# Approximate values from a learned model for possibly hypothetical materials (not first-principles results)

Ca₅Te₄S (I4̄m2) by ML-DD-r2SCANH with spin-orbit coupling => estimated bandgap 3.54 eV
GaMnSr₂Se₅ (P1) by ML-r²SCAN => m_h 2.29 m_0
Al₂Mn₆MgSi₄ (R3m) by ML-r2SCAN, from the Fermi surface => ⟨ħω_p⟩ 2.04 eV
LaAu4Si2 (Cmmm), (310) surface by ML-r²SCAN => surface energy per unit area 0.95 J/m2
NdBO₃ (R3̄c) by ML-r²SCAN => m_h 1.73 m_0
Hf₃Sc₂KB₈O₂ (P6̄m2) by ML-r²SCAN => estimated bandgap 0.00 eV
In₇AsP₆ (P3m1) by ML-HSE06 => estimated bandgap 1.29 eV
SrHfO₃/KTaO₃ heterojunction (substrate: Ca₀.₅Pb₀.₅Zr₀.₅Hf₀.₅O₃(001)) by an ML model of a dielectric-dependent hybrid with spin–orbit coupling (remark: this method failed a lab check) => conduction-band offset (second layer minus the first layer) -2.38 eV
Na₂AlO₄H₄Cl (P4/nmm) by ML-r²SCAN (remark: without LO-TO splitting) => highest Γ-point phonon frequency 3775 1/cm
Se₂O₅ (C2/c), (201̄)-oriented surface by an ML model of the study of adsorption in HSE06+D4 (starting from r2SCAN's structures) => ΔE_ads of H (HSE06-D4) -0.36 eV
V₂ZnO₆ (C2/m), lithium replacing zinc by ML-HSE06 (remark: further charges may be stable) => ε(0/1-) − E_v 0.67 eV
a-Mg₂₅.₆Ca₁₄.₈Hf₈.₉O₃₆N₁₄.₇ by ML-r2SCAN+rVV10 (remark: a learned potential made the glass) => formation energy per atom -2.48 eV per atom
NaCd2GaS4 (I-42m), neutral S vacancy, S-rich by ML-r²SCAN => energy of formation 2.98 eV
AlMoTiW metallic glass (atomic ratio Al:Mo:Ti:W = 39:31:21:9) by ML-r²SCAN (remark: a learned potential made the glass; the modulus is about 15% above a fully relaxed glass's) => tensile modulus 150 GPa
a-GaAsSe (atomic ratio Ga:As:Se = 12:23:65) by ML-HSE06 (remark: a learned potential made the glass) => estimated band gap excluding tail states 2.04 eV
Ag₄BaGe₂ (Cmmm), (011)-oriented surface by ML-RPBE => DFT-RPBE adsorption energy E_ads of S -1.13 eV